# Properties predicted by machine learning

At the ML-r2SCAN and r2SCAN+rVV10 level, Ba2ScGaS5 (space group P-1) shows an ε(0) of 12.8.
According to ML-r2SCAN and r2SCAN+rVV10, monoclinic K3TbZrBr10 (space group Cc, monoclinic) has an ε(0) of 7.0.